Machine-learning estimates for known or invented materials (not calculations):

SiO$_{2}$/HfO$_{2}$ (amorphous, oxide dipole layer with Ga/P = 50/50); ML-r²SCAN (remark: a learned potential made the glass; this method failed a lab check; the HfO2 is largely crystalline); threshold shift -0.155 V
SiO$_{2}$/HfO$_{2}$ (amorphous, oxide dipole layer with Ba/Ra = 50/50); ML-r²SCAN (remark: a learned potential made the glass; this method failed a lab check; the HfO2 is largely crystalline); threshold shift -1.271 V
SiO$_{2}$/HfO$_{2}$ (amorphous, oxide dipole layer with Ce/Sc = 75/25); ML-r²SCAN (remark: a learned potential made the glass; this method failed a lab check; the HfO2 is largely crystalline); threshold shift -0.438 V
SiO$_{2}$/HfO$_{2}$ (amorphous, oxide dipole layer with Pb/Ta = 75/25); ML-r²SCAN (remark: a learned potential made the glass; this method failed a lab check; the HfO2 is largely crystalline); threshold shift -0.729 V
amorphous SiO2/HfO2 with an oxide layer of 50% Be and 50% Ra; ML-r²SCAN (remark: a learned potential made the glass; this method failed a lab check; the HfO2 is largely crystalline); threshold shift -0.669 V
SiO$_{2}$/HfO$_{2}$ (amorphous, oxide dipole layer with La/V = 50/50); ML-r²SCAN (remark: a learned potential made the glass; this method failed a lab check; the HfO2 is largely crystalline); threshold shift -0.386 V
amorphous SiO2/HfO2 with an oxide layer of 50% Ho and 50% Zr; ML-r²SCAN (remark: a learned potential made the glass; this method failed a lab check; the HfO2 is largely crystalline); threshold shift -0.209 V
amorphous SiO2/HfO2 with an oxide layer of 75% Tl and 25% Ba; ML-r²SCAN (remark: a learned potential made the glass; this method failed a lab check; the HfO2 is largely crystalline); threshold shift -1.244 V
amorphous SiO2/HfO2 with an oxide layer of 75% Na and 25% Eu; ML-r²SCAN (remark: a learned potential made the glass; this method failed a lab check; the HfO2 is largely crystalline); threshold shift -1.346 V
SiO$_{2}$/HfO$_{2}$ (amorphous, oxide dipole layer with B/Ca = 50/50); ML-r²SCAN (remark: a learned potential made the glass; this method failed a lab check; the HfO2 is largely crystalline); threshold shift -0.605 V
SiO$_{2}$/HfO$_{2}$ (amorphous, oxide dipole layer with Tc/Sc = 75/25); ML-r²SCAN (remark: a learned potential made the glass; this method failed a lab check; the HfO2 is largely crystalline); threshold shift -0.186 V
amorphous SiO2/HfO2 with an oxide layer of 75% Lu and 25% In; ML-r²SCAN (remark: a learned potential made the glass; this method failed a lab check; the HfO2 is largely crystalline); threshold shift -0.193 V
amorphous SiO2/HfO2 with an oxide layer of 50% Bi and 50% Sr; ML-r²SCAN (remark: a learned potential made the glass; this method failed a lab check; the HfO2 is largely crystalline); threshold shift -1.039 V
amorphous SiO2/HfO2 with an oxide layer of 50% Ce and 50% Li; ML-r²SCAN (remark: a learned potential made the glass; this method failed a lab check; the HfO2 is largely crystalline); threshold shift -0.726 V
SiO$_{2}$/HfO$_{2}$ (amorphous, oxide dipole layer with Hg/Mg = 50/50); ML-r²SCAN (remark: a learned potential made the glass; this method failed a lab check; the HfO2 is largely crystalline); threshold shift -0.650 V
SiO$_{2}$/HfO$_{2}$ (amorphous, oxide dipole layer with C/Ta = 50/50); ML-r²SCAN (remark: a learned potential made the glass; this method failed a lab check; the HfO2 is largely crystalline); threshold shift -0.405 V